Predictions of a model fitted to DFT for real and hypothetical materials.

ML-r2SCAN run on orthorhombic barium metatantalate (BaTa2O6) in Pmma finished: directionally averaged lattice thermal conductivity κl at 300 K for a monoisotopic composition (Peierls–Boltzmann equation, r2SCAN) = 4.4 W/m-K
ML-r2SCAN+U run on hexagonal Mn3ZrO8 in P63mc, calculated at 300 K finished: lattice thermal conductivity κ_pure of isotopically pure material = 15.8 W/m-K